Predictions of a model fitted to DFT for known or invented materials (not calculations):

| Compound | Space group | System | Functional | Remark | Ionization energy [eV] |
|---|---|---|---|---|---|
| Hf2Sn3O10 | Cmm2 | (010) surface | ML-r²SCAN | - | 7.66 |
| dysprosium orthogallate (DyGaO3) | Pnma | (121)-oriented surface | ML-r²SCAN | 4f levels left out | 6.65 |
| YAgThTe4 | P31m | (11-22) surface | ML-r²SCAN+rVV10 | - | 5.34 |
| ScInO3 | Ibca | (011)-oriented surface | ML-r²SCAN | - | 5.90 |
| B-site ordered inverse spinel diiron nickel tetraoxide | P4_122 | (102)-oriented surface | ML-r²SCAN | - | 5.20 |
| AgHg2ScS4 | Pmn2_1 | (110)-oriented surface | ML-r²SCAN+rVV10 | - | 6.19 |
| In2La5CoO12 | P-1 | (001)-oriented surface | ML-r²SCAN | - | 4.82 |
| OPS3 | P2_1/c | (012)-oriented surface | ML-r²SCAN | - | 6.72 |
| Mg2SbN3 | Cmc2_1 | (100)-oriented surface | ML-r²SCAN | - | 5.01 |
| NaCa(CO2)2 | R-3m | (10-14) surface | ML-r²SCAN | - | 5.35 |
| NaSrSnSbO6 | F-43m | (110) surface | ML-r²SCAN | - | 6.61 |
| BiIn3S6 | P2_1 | (001)-oriented surface | ML-r²SCAN+rVV10 | - | 6.13 |
| ZnSiSb2 | I-42d | (110)-oriented surface | ML-r²SCAN | - | 4.85 |
| Li2CdSiSe4 | I-42m | (001)-oriented surface | ML-r²SCAN+rVV10 | - | 4.97 |
| MgSnGeO5 | C2/c | (010)-oriented surface | ML-r²SCAN | - | 7.14 |
| strontium yttrium ruthenate (Sr2YRuO6) | P2_1/c | (10-1)-oriented surface | ML-r²SCAN | - | 5.01 |